Task: estimate the ML-r²SCAN+rVV10 with HSE06 band edges result for P-4m2 HgCdTe2(100) [zincblende (110)] on P63/mmc MoSe2(0001).
Answer: VBO (HgCdTe₂ relative to MoSe₂) 0.2 eV

Q: What does an ML model of a dielectric-dependent hybrid + spin-orbit coupling give for β-Al0.25In0.25Ga1.5O3/β-Al0.75Ga1.25O3 on β-AlGaO3(001) (remark: this method failed a lab check)?
A: The VBO (β-Al₀.₂₅In₀.₂₅Ga₁.₅O₃ relative to β-Al₀.₇₅Ga₁.₂₅O₃) is 0.1 eV.

Q: What does ML-r²SCAN+rVV10 give for monoclinic CsTlGe₂Te₃ (space group No. 5) (temperature: 300)?
A: The isotropic average of the lattice thermal conductivity tensor at 300 K without isotopic disorder (phonon Boltzmann equation, r2SCAN meta-GGA) is 0.25 W m-1 K-1.

Q: What does ML-DFT (r2SCAN) give for triclinic Li₃Si(NO₃)F₆ (space group No. 2) (remark: without LO-TO splitting)?
A: The ω_max(Γ) is 1620 cm⁻¹.